Estimates from a network trained on simulations (not first-principles results).

* Ni5PtSe8 (space group F-43m, cubic): ML-DFT (r2SCAN) plasma energy 3.11 eV
* two-layer CdAlTe4: ML-r²SCAN+rVV10 (remark: this method failed a lab check) work of separation 0.301 J m-2
* KGaCl3 (space group P21/c): ML-hybrid DFT (HSE06) clamped-ion dielectric permittivity ε(∞) 2.67
* RaPb2(CO3)2F2 (space group R-3m, rhombohedral): ML-r²SCAN+rVV10 mh* 2.10 m0
* CaIr2P2 (space group P3221), C on P's site, in the growth that favours it most: ML-r²SCAN with HSE06 band edges (remark: further charges may be stable) defect formation energy E^f for a mid-gap Fermi level 1.89 eV
* interface of gallium arsenide with AlAs1−xSbx (x = 0.5), strained to InAs (001): ML-HSE06 with spin–orbit coupling (remark: this method failed a lab check) ΔEv (GaAs relative to AlAs0.5Sb0.5) 0.35 eV
* CuSnAsS4 (space group Imma, orthorhombic), temperature: 300: ML-r²SCAN+rVV10 average lattice thermal conductivity κL at 300 K without isotope scattering (Boltzmann transport equation, r2SCAN) 2.23 W/m-K
* scandium niobate (space group P2/c, monoclinic), substitutional Ti on the Nb site: ML-r²SCAN with HSE06 band edges (remark: further charges may be stable) charge-state transition level (0/-) referenced to the VBM 1.09 eV
* CaHgSe2 (space group P-421c): ML-GW (G₀W₀@r²SCAN) predicted energy gap 1.98 eV
* CaCdZr2O6 (space group R-3), (0001) surface: ML-RPBE ΔE_Cl (RPBE) 1.35 eV
* P-3m1 Ge2Sb2Te5(0001) on R-3m TlErS2(0001): ML-r²SCAN+rVV10 (remark: this method failed a lab check) work of separation 0.24 J m-2
* Ca24SrZn4Ni3S32 (space group I4/mmm, tetragonal), (001) facet: ML-r²SCAN+U surface energy γ 0.49 J m-2
* Zn solute in Al at 400 K: ML-DFT (r2SCAN) intergranular segregation free energy -0.16 eV
* amorphous Zr41Ti38Mg21 oxide: ML-r²SCAN+rVV10 (remark: a learned potential made the glass) Young's modulus of elasticity 129 GPa
* YRh4Si2 (space group P42/mnm, tetragonal): ML-DFT-PBEsol formation energy per atom -0.91 eV/atom
* crystalline Ta3NbC4 gate on hafnium oxide, with 7 O/nm² at the interface: ML-DFT (r2SCAN) (remark: a learned potential made the glass) work per unit area to separate the interface without relaxation 2.61 J m-2
* Zr6O11(OH)2 (space group C2/m): ML-DFT (r2SCAN) mh* 7.3 m0
* Zn11Tl4As4Br16 (space group C2/m, monoclinic): ML-r²SCAN+rVV10 mh* 1.20 m0
* Ni3(BO3)(SiO3)(OH) (space group P21): ML-hybrid DFT (HSE06) predicted energy gap 4.80 eV
* Au(111) on La2SiO5(100) (X1 oxyorthosilicate structure): ML-r²SCAN+rVV10 with HSE06 band edges electron injection barrier 3.83 eV
* zinc hexafluorogermanate (space group P-31c, trigonal): ML-hybrid DFT (HSE06) predicted energy gap 7.23 eV
* scandium monoxide (space group R-3m, rhombohedral), (0001) facet: ML-DFT (r2SCAN) work function 4.13 eV
* P-4m2 CdZnTe2(100) [zincblende (110)] on Cmc21 SrBi2Ta2O9(100): ML-r²SCAN+rVV10 with HSE06 band edges ΔEv (CdZnTe2 relative to SrBi2Ta2O9) 2.66 eV
* Fm-3m PaN(100) on R3m GeTe(11-20): ML-r²SCAN+rVV10 with HSE06 band edges (remark: this method failed a lab check) electron injection barrier 0.49 eV
* La2Nd2LuN4O (space group Cmc21): ML-r²SCAN+rVV10 (remark: 4f levels left out) predicted energy gap 0.00 eV
* amorphous Ge oxynitride with 50% N: ML-r²SCAN with HSE06's shift (remark: a learned potential made the glass; this method failed a lab check) predicted E_Tauc 3.24 eV
* Ra4CaHf5O15 (space group R-3m, rhombohedral): ML-r²SCAN+U average linear thermal expansion coefficient at 300 K 8.1 10⁻⁶/K
* Ca2SnGeP4 (space group I-4), Ge and Sn on each other's sites, charge: 0: ML-DFT (r2SCAN) formation energy of a close antisite pair 0.31 eV
* TiNi on SiGe(001): ML-DFT (r2SCAN) γ_int 0.01 J m-2
* Tl2RuCl2F4 (space group P-1, triclinic): ML-DFT (r2SCAN) electron effective mass 24.0 m0
* Zn3Ni4TeIr5 (space group Cm, monoclinic): ML-r²SCAN+rVV10 predicted energy gap 0.00 eV
* K2Na2ThSe4 (space group C2/m): ML-r²SCAN+rVV10 formation energy per atom -1.64 eV/atom